CuInMo2O8 (C2/c)
functional: ML-r²SCAN
hole density of states mass: 5.3 m_e